Neural-network predictions for real and hypothetical materials (not first-principles results).

* TiAlBiO5 in C2/c, #15: ML-HSE estimated band gap 3.22 eV
* Mg5PdPt4 in P-3m1: ML-HSE estimated band gap 0.00 eV
* TiLi2BTeF13 in C2/c, #15: ML-HSE estimated band gap 5.30 eV
* InYSe3 in R3m, #160: ML-DD-RSH-CAM with spin-orbit coupling estimated band gap 1.72 eV
* Ac2LiNaO2Se2 in Pccm, #49: ML-HSE estimated band gap 3.67 eV
* Y6Zn3Te4Ir3Se8 in P21, #4: ML-HSE estimated band gap 0.18 eV
* CrVNaTeSe3 in P-1, #2: an ML model of an optimally tuned hybrid with spin-orbit coupling estimated band gap 0.78 eV
* Ba3O7Te2 in P-1, #2: ML-GW (G₀W₀@r2SCAN) estimated band gap 4.82 eV
* Al4CdP4S in R3m, #160: ML-GW (G₀W₀@r2SCAN) estimated band gap 2.92 eV
* TbAl3Cr4Se12 in P1: ML-HSE (remark: 4f levels left out) estimated band gap 1.29 eV
* WTi11Hf4O32 in P1, #1: ML-HSE estimated band gap 1.41 eV
* calcium hydride in P63mc, #186: ML-HSE estimated band gap 3.33 eV
* Si3As2Se3 in R-3m: ML-HSE estimated band gap 0.07 eV
* Al20ScLa11O48 in F222, #22: ML-HSE estimated band gap 5.50 eV
* GaCu2AgSe4 in I-42m, #121: ML-HSE estimated band gap 0.00 eV
* HoAg3O3 in R-3, #148: ML-HSE (remark: 4f levels left out) estimated band gap 1.68 eV
* HfCo2O4 in R-3, #148: ML-GW (G₀W₀@r2SCAN) estimated band gap 2.98 eV
* TiNa2Fr3Po4 in Pbcm, #57: ML-HSE estimated band gap 1.83 eV
* Zn2MgO3 in Cmc21, #36: ML-HSE estimated band gap 3.47 eV
* Mn2CaP2O10 in Pccm, #49: ML-PBE0 estimated band gap 3.26 eV
* Nb5PtGe4 in P-6m2: ML-HSE estimated band gap 0.00 eV
* TlSb2PO12S2 in P-1, #2: ML-HSE estimated band gap 5.01 eV
* hafnium tetrabromide in P2/c, #13: ML-HSE estimated band gap 4.19 eV
* DyGdB2Te2O12 in P312, #149: ML-HSE (remark: 4f levels left out) estimated band gap 5.38 eV
* Mo3Nb2O14 in Pm, #6: ML-HSE estimated band gap 2.98 eV
* ThZnK2Te4 in P2/m, #10: ML-HSE estimated band gap 1.47 eV
* Rb8As2Se in Fmm2: ML-HSE estimated band gap 0.65 eV
* CaKHS in R3m, #160: ML-HSE06+D3 estimated band gap 4.22 eV
* Hg2CdZnS4 in I-42m: ML-DD-r2SCANH with spin-orbit coupling estimated band gap 1.54 eV
* NiZnMgF6 in P312, #149: ML-HSE estimated band gap 6.52 eV
* C17Fr11Cl2N3O in P-1, #2: ML-HSE estimated band gap 2.02 eV
* Zr3Zn3LuF21 in P4212, #90: ML-PBE0 estimated band gap 8.88 eV